Sn(100)/V2O5(001) (shcherbinaite type) interface / ML-r²SCAN+rVV10 with HSE06 band edges / n-type SBH: 0.5 eV
MgO(100) [Fm-3m] deposited on SbI3(0001) [R-3] / ML-r²SCAN+rVV10 (remark: this method failed a lab check) / interfacial work of separation: 0.3 J/m²
CsRbNp2O8 in P-3 / ML-r²SCAN / high-frequency dielectric constant: 3.6
TbIrGe2 in Immm / ML-r²SCAN, quasi-harmonic to first order / αV/3 at room temperature (r2SCAN): 9 ×10⁻⁶ K⁻¹
ordered Cd0.75Hg0.25O in P-43m / ML-r²SCAN / estimated E_gap: 0.0 eV
Mg4Pt3Au in Fddd / ML-r²SCAN / estimated E_gap: 0.0 eV
CaSc3Fe5Ge6 in Aem2 / ML-r²SCAN, quasi-harmonic to first order / αV/3 at room temperature (r2SCAN): 12 ×10⁻⁶ K⁻¹
HfZr2Ni in Cmcm, Zr_Hf–Hf_Zr double antisite, charge: 0 / ML-r²SCAN / total energy change on exchanging the positions of two nearby atoms: 0.2 eV